# Predictions of a model fitted to DFT (not calculations)

## RuMoSe2S2 [P3m1]
ML-r2SCAN shifted to the HSE06 gap with spin–orbit coupling results
static refractive index n(0): 3.7

## ZnMnIn4O8 [F-43m]
ML-r2SCAN shifted to the HSE06 gap results
static refractive index n(0): 2.0

## C11H10IN3O [P-1]
ML-r2SCAN+rVV10 shifted to the HSE06 gap results
static refractive index n(0): 1.8

## WMo2Te2Se4 [P3m1]
ML-r2SCAN shifted to the HSE06 gap with spin–orbit coupling results
static refractive index n(0): 3.7

## BaLa2TiO6 [Pc]
ML-r2SCAN shifted to the HSE06 gap results
static refractive index n(0): 2.1

## NH4ZnCl3 [R3]
ML-r2SCAN shifted to the HSE06 gap results
static refractive index n(0): 1.7

## C13H13O5PW [P-1]
ML-r2SCAN+rVV10 shifted to the HSE06 gap results
static refractive index n(0): 1.9

## Rb3Hg2Cl2F5 [I4/mmm]
ML-r2SCAN shifted to the HSE06 gap results
static refractive index n(0): 1.7

## Ba2CeZrS6 [P21/c]
ML-r2SCAN+rVV10 shifted to the HSE06 gap results
static refractive index n(0): 2.7

## LiHfNiAl [F-43m]
ML-r2SCAN shifted to the HSE06 gap results
static refractive index n(0): 4.5

## Cs6BaF8 [Fm-3m]
ML-r2SCAN shifted to the HSE06 gap results
static refractive index n(0): 1.46

## CaSr2MnS4 [Cmcm]
ML-r2SCAN+rVV10 shifted to the HSE06 gap results
static refractive index n(0): 2.1

## MnHfI6 [P-31m]
ML-r2SCAN+U+rVV10 shifted to the HSE06 gap results
static refractive index n(0): 2.3

## NiV2(BiH3)2O6 [Pnma]
ML-r2SCAN+U shifted to the HSE06 gap results
static refractive index n(0): 2.2

## C22H12N2O2Co [P-1]
ML-r2SCAN+rVV10 shifted to the HSE06 gap results
static refractive index n(0): 2.1

## LuTa3O9 [Pnma]
ML-r2SCAN shifted to the HSE06 gap results
static refractive index n(0): 2.2